A fitted model's guesses for possibly hypothetical materials (not simulated directly).

We ran ML-HSE06 on Y2MoO4(TeO3)2 [P21] and found that its predicted smallest valence-to-conduction band separation at the same k-point is 4.3 eV.